Estimates, from a fitted model

For each compound: ML-estimated energy gap [eV]; ML-estimated bulk modulus B [GPa]
Pb$_{0.9}$Cd$_{0.1}$S = 0.89, 48
Zr$_2$NaI$_3$O$_{12}$ = 4.20, 44
AgBiTeS = 0.31, 53
Rb$_{1.2}$Cs$_{0.8}$TeI$_6$ = 1.46, 13
Fe0.1Ge0.9Te = 0.57, 39
La$_{0.9}$Y$_{0.1}$VO$_3$ = 1.09, 160
MnTeO$_4$ (space group P2$_1$/c) = 2.47, 120
Sb$_{10}$S$_{19}$ = 1.68, 29
LaFeS2O = 1.22, 79
Zn$_{0.31}$Cd$_{0.69}$S (space group P6$_3$mc) = 2.70, 64
Zn$_{0.9}$Ca$_{0.1}$In$_2$S$_4$ = 2.65, 61
CuIn$_{0.96}$Ga$_{0.04}$Se$_2$ = 1.04, 56
BiOBr$_{0.37}$I$_{0.63}$ = 1.83, 41
LiPb$_{0.5}$Fe$_{0.5}$I$_3$ = 2.19, 17
Ca$_2$N$_2$Se$_{0.99}$S$_{0.01}$ = 1.62, 62
Lu$_8$N$_3$BrO$_{25}$ = 3.40, 100
K$_{1.25}$Bi$_{7.25}$Pb$_{3.5}$Se$_{14.25}$Te$_{0.75}$ = 0.41, 42
In$_{0.85}$Ga$_{0.15}$Sb = 0.24, 49
Ta$_2$LaK$_2$O$_7$ = 3.87, 100
W0.25Si0.75S2 = 1.77, 19
CaO0.55S2.45Zr = 2.43, 80
CeMg$_2$H$_7$Pd = 1.37, 61
K3Nb2Cu0.96Ag0.04Se12 = 1.32, 21
Mg$_2$V$_{1.98}$Y$_{0.02}$O$_7$ = 2.92, 80